Crystal; Space group; Theory; Bulk modulus [GPa]
BaSrGe4; Pnma; ML-r²SCAN; 31.5
Co2(CH4N2S)(CN)2; P21; ML-r²SCAN; 22.4
Lu2Mg2SiO7; Fddd; ML-r²SCAN; 143
Pb2Zn(BO3)2; C2/m; ML-r²SCAN; 73
NaSr5Ti4V2N12; P4mm; ML-GGA-PBEsol; 128
ThCu4Zr8; I4/mmm; ML-r²SCAN; 105
TlZnAlO4; P21; ML-r²SCAN+rVV10; 129
Be2HfF8; P4/nnc; ML-r²SCAN; 68